According to ML-r2SCAN+rVV10, NiSb(10-10) grown on Y3GaO6(110) (remark: this method failed a lab check) has an interface separation energy of 0.6 J m-2.

According to ML-r2SCAN+rVV10, TiCoSb(110) grown on RuSb2(010) (remark: this method failed a lab check) has an interface separation energy of 2.3 J m-2.

At the ML-r2SCAN+rVV10 level, IrSi(010) grown on In(101) (remark: this method failed a lab check) shows an interface separation energy of 2.1 J m-2.

According to ML-r2SCAN+rVV10, LiBr(100) grown on ScCl3(0001) (remark: this method failed a lab check) has an interface separation energy of 0.2 J m-2.

At the ML-r2SCAN+rVV10 level, Ta2GaC(0001) grown on Ag(111) (remark: this method failed a lab check) shows an interface separation energy of 3.4 J m-2.

At the ML-r2SCAN+rVV10 level, Fm-3m LiI(100) on Pbca PdS2(001) (remark: this method failed a lab check) shows an interface separation energy of 0.3 J m-2.

At the ML-r2SCAN+rVV10 level, Pt3Ge(101) grown on AlF3(11-20), fit 3 (remark: this method failed a lab check) shows an interface separation energy of 0.4 J m-2.

At the ML-r2SCAN+rVV10 level, Pm-3m YMg(100) on Fm-3m LaBi(100) (remark: this method failed a lab check) shows an interface separation energy of 1.4 J m-2.

At the ML-r2SCAN+rVV10 level, ScAlN2(010) [wurtzite (10-10)] grown on MgWO4(110) (remark: this method failed a lab check) shows an interface separation energy of 1.6 J m-2.

According to ML-r2SCAN+rVV10, AgLaOS(001) grown on CaCN2(01-12) (remark: this method failed a lab check) has an interface separation energy of 0.8 J m-2.

According to ML-r2SCAN+rVV10, CaBr2(010) grown on Sb2TeSe2(0001) (remark: this method failed a lab check) has an interface separation energy of 0.2 J m-2.

According to ML-r2SCAN+rVV10, trigonal SiO2(01-11) grown on KNbO3(010), fit 2 (remark: this method failed a lab check) has an interface separation energy of 2.0 J m-2.